Output of a DFT surrogate for known or invented materials (not simulated directly):

Q: What does ML-r2SCAN+rVV10 give for Pnma SrCaSi(001) on Cmcm InBr(010) (remark: this method failed a lab check)?
A: The work of separation is 0.95 J/m².

Q: What does ML-r2SCAN with HSE06's shift give for amorphous Sn67Bi33 oxynitride with 33% N (remark: a learned potential made the glass; this method failed a lab check)?
A: The predicted Tauc gap is 2.15 eV.

Q: What does ML-r2SCAN meta-GGA give for orthorhombic Na2H2P2O7 (Fddd, No. 70)?
A: The electron effective mass is 0.52 electron masses.

Task: estimate the ML-r2SCAN+rVV10 result for HfO2(111) [Fm-3m] deposited on As(0001) [R-3m] (remark: this method failed a lab check).
Answer: work of separation 0.44 J/m²

Task: estimate the ML-r2SCAN+rVV10 result for monoclinic Ta3AlN6 (C2/m, No. 12).
Answer: predicted band gap 1.30 eV

Task: estimate the ML-r2SCAN+rVV10 with HSE06 band edges result for F-43m AlAs(100) on I4/mmm BaO2(001).
Answer: valence offset (film less substrate) 1.37 eV

Q: What does ML-r2SCAN meta-GGA give for tetragonal Tc4VSi3 (I4/mcm, No. 140)?
A: The predicted band gap is 0.00 eV.

Task: estimate the ML-r2SCAN meta-GGA result for tetragonal WPt16Bi12Co3Ca8 (P-4m2, No. 115).
Answer: plasma frequency 2.53 eV

Q: What does ML-r2SCAN+rVV10 give for Cu3Au(110) [Pm-3m] deposited on V6C5(0001) [P3_112], coincidence cell 2 (remark: this method failed a lab check)?
A: The work of separation is 3.63 J/m².

Task: estimate the ML-r2SCAN+rVV10 result for I4/mmm Pr2O2Te(103) on Fm-3m PaAs(100) (remark: this method failed a lab check).
Answer: work of separation 1.23 J/m²

Task: estimate the ML-r2SCAN meta-GGA result for P and S on each other's sites in Li3PS4 (Pmn21) (charge: 0).
Answer: energy to exchange two nearby atoms 4.40 eV

Q: What does ML-r2SCAN meta-GGA give for triclinic ReSnBiO6 (-113) (P-1, No. 2)?
A: The ionization energy is 5.55 eV.

Task: estimate the ML-r2SCAN+rVV10 result for BaAg5(0001) [P6/mmm] deposited on TaNi2(112) [I4/mmm] (remark: this method failed a lab check).
Answer: work of separation 2.86 J/m²

Q: What does ML-r2SCAN+rVV10 with HSE06 band edges give for Y(i) in orthorhombic AlYTe3 (Ama2, No. 40) (remark: further charges may be stable)?
A: The transition level above valence band (+1/0) is 1.59 eV.

Task: estimate the ML-r2SCAN+rVV10 result for trigonal Y3Ca2Te4Cl2 (P-3m1, No. 164).
Answer: predicted band gap 0.00 eV

Q: What does ML-r2SCAN+rVV10 with HSE06 band edges give for Fe(Sr) in trigonal Mg2SrAs2 (P-3m1, No. 164) (remark: further charges may be stable)?
A: The transition level above valence band (+1/0) is 0.24 eV.